Values estimated by a neural network (not simulated directly).

DyGePd₂Pt (I4/mmm) was studied in ML-GGA-PBEsol, where its formation enthalpy equals -0.86 eV atom⁻¹.
the potassium calcium cerium selenide K₂CaCeSe₄ (C2/c) was studied in ML-HSE06 hybrid DFT, where its predicted E_g equals 1.89 eV.
I-42d CuAlS₂(103) covered by Fm-3m Ag(111) was studied in ML-r2SCAN+rVV10 with HSE06 band edges (remark: this method failed a lab check), where its n-type barrier height equals 1.92 eV.
Within ML-r2SCAN with HSE06 band edges, a La-on-O antisite defect (La_O) in La₂(SeO₃)₃ (P-1) (remark: further charges may be stable) is found to have a trap level E_t − E_v (-/0) of 3.15 eV.
La3AlAg8Au4 (P4/mmm) was studied in ML-r2SCAN meta-GGA, where its plasma frequency ω_p equals 4.19 eV.
The (20-3) surface of Pt3In2Sc4 (C2/m) was studied in ML-r2SCAN+rVV10, where its electron work function equals 3.79 eV.
Within ML-r2SCAN with HSE06 band edges, In replacing Cd (In_Cd) in CdGeAsP (I2₁2₁2₁) (under the most favorable growth conditions for the defect) (remark: further charges may be stable) is found to have a midgap formation energy of 0.18 eV.
the barium lanthanum manganese fluoride BaLa₂Mn₃F₁₈ (P-1) was studied in ML-r2SCAN+U (remark: without LO-TO splitting), where its highest Γ-point phonon frequency equals 633 cm^-1.